Machine-learning estimates for materials that may not exist.

At the ML-r²SCAN level, the (001) SiAsO4F surface (C2/m, #12) (from the bulk band edges) shows an E_vac − E_VBM of 10.49 eV. At the ML-r²SCAN with HSE06's shift level, non-crystalline phosphorus calcium tantalum oxide (P0.49Ca0.32Ta0.19O2.02) (remark: a learned potential made the glass; this method failed a lab check) shows an estimated optical band gap (Tauc) of 5.55 eV.